Estimated by a model fitted to DFT

ML-estimated HSE06 predicts that Ga on B's site next to La on B's site in c-BN has a reaction energy gain for Ga_B(-1) + La_B(0) → Ga_B–La_B(-1) of 0.17 eV.
ML-estimated HSE06 predicts that the Cd_Ga-Sc_Zn pair in crystalline InGaZnO4, with Ga and Zn ordered in rows has a binding energy (positive if they attract) (Cd_Ga(-1) + Sc_Zn(+1) → Cd_Ga–Sc_Zn(0)) of 0.45 eV.
estimated HSE06 predicts that a complex of yttrium in place of one aluminum atom and an iron interstitial in 2H-AlN has a reaction energy gain for Y_Al(0) + Fe_i(+2) → Y_Al–Fe_i(+2) of 0.37 eV.
estimated HSE06 gives Hf on Zr's site next to In on Zr's site in monoclinic ZrO2 a binding energy for E_F pinned at the conduction band's bottom of 0.01 eV.
ML-estimated HSE06 predicts that a nearest-neighbor pair of Se at a Si site and Ag at a Si site in Si-I has a Fermi-level-dependent binding energy at the conduction band's bottom of 2.04 eV.
estimated HSE06 gives Li at an interstitial site directly beside one Hf atom in place of a host Ga atom in β-Ga2O3 a pair binding energy at total charge +2 of -0.39 eV.
ML-estimated HSE06 gives As occupying one O site adjacent to the Fe_Hf substitutional defect in baddeleyite-type HfO2 a fixed-charge binding energy for As_O(+5) + Fe_Hf(+1) → As_O–Fe_Hf(+6) of 2.22 eV.
ML-estimated HSE06 gives the 1NN complex of a vacant Zn site with the Ga-on-Zn substitution in zinc-blende ZnS a complex binding energy for total charge -1 of 1.01 eV.